Neural-network predictions for real and hypothetical materials (not first-principles results)

ML-r2SCAN meta-GGA run on Ca5Mg2 (R-3m), Mg and Ca on each other's sites, charge: 0 finished: E_f (close antisite pair) = 0.4 eV
ML-r2SCAN meta-GGA run on orthorhombic SiNiPdPt (Pnma, #62), Pt/Si site exchange, charge: 0 finished: E_f (close antisite pair) = 2.0 eV
ML-r2SCAN+rVV10 run on Ga3AlSb4 (P-43m), Al and Ga on each other's sites, charge: 0 finished: E_f (close antisite pair) = 0.0 eV
ML-r2SCAN meta-GGA run on Ti2Zn2Al (Cmmm), Zn and Ti on each other's sites, charge: 0 finished: E_f (close antisite pair) = 1.5 eV